Surrogate-model predictions

We ran surrogate HSE06 on a calcium-for-indium substitution paired with a vacancy on the oxygen sublattice in c-In2O3 and found that its binding energy of the complex (positive = bound) for Fermi level at the host's own trapped hole's level is 0.28 eV. When a zirconium-for-hafnium substitution paired with interstitial iron in monoclinic HfO2 is calculated with ML-HSE06, the binding energy of the complex (positive = bound) for Zr_Hf^{0} + Fe_i^{3+} -> (Zr_Hf-Fe_i)^{3+} is 0.04 eV. We ran surrogate HSE06 on a scandium-for-gallium substitution paired with a zinc-for-gallium substitution in CuAu-I ordered In0.5Ga0.5As (P-4m2) (atomically ordered alloy) and found that its binding energy of the complex (positive = bound) for neutral defects is -0.01 eV. When a boron-for-carbon substitution paired with a nickel-for-silicon substitution in 4H-SiC is calculated with ML-predicted HSE06, the binding energy of the complex (positive = bound) for B_C^{0} + Ni_Si^{0} -> (B_C-Ni_Si)^{0} is 1.46 eV. When In on Zr's site next to N on O's site in monoclinic ZrO2 (P21/c) is calculated with ML-estimated HSE06, the binding energy of the complex (positive = bound) for In_Zr^{-} + N_O^{-} -> (In_Zr-N_O)^{2-} is -0.17 eV. When arsenic on the gallium site paired with a tantalum-for-gallium substitution in GaAs is calculated with ML-estimated HSE06, the binding energy of the complex (positive = bound) for neutral defects is 0.37 eV. When Ge on Al's site next to W on Al's site in wurtzite AlN (P63mc) is calculated with ML-estimated HSE06, the binding energy of the complex (positive = bound) for neutral defects is 1.1 eV. When a silicon-for-aluminum substitution paired with interstitial copper in theta-Al2O3 (C2/m) is calculated with ML-estimated HSE06, the binding energy of the complex (positive = bound) for Si_Al^{+} + Cu_i^{+} -> (Si_Al-Cu_i)^{2+} is -0.36 eV. We ran ML-predicted HSE06 on a tungsten-for-molybdenum substitution paired with interstitial copper in 2H-MoS2 (P6_3/mmc) and found that its binding energy of the complex (positive = bound) for Fermi level in the middle of the gap is -0.02 eV. We ran ML-estimated HSE06 on an iron-for-gallium substitution paired with interstitial gallium in GaN and found that its binding energy of the complex (positive = bound) for neutral defects is 2.39 eV. We ran ML-predicted HSE06 on a sodium-for-hafnium substitution paired with a silicon-for-oxygen substitution in monoclinic ordered Hf0.5Zr0.5O2 (Pc) (atomically ordered alloy) and found that its binding energy of the complex (positive = bound) for Na_Hf^{3-} + Si_O^{0} -> (Na_Hf-Si_O)^{3-} is 0.72 eV. We ran surrogate HSE06 on interstitial chromium paired with interstitial copper in Ge and found that its binding energy of the complex (positive = bound) for Cr_i^{0} + Cu_i^{+} -> (Cr_i-Cu_i)^{+} is 0.49 eV. When substitutional palladium paired with interstitial silicon in Si is calculated with ML-estimated HSE06, the binding energy of the complex (positive = bound) for Pd_Si^{-} + Si_i^{0} -> (Pd_Si-Si_i)^{-} is 2.36 eV.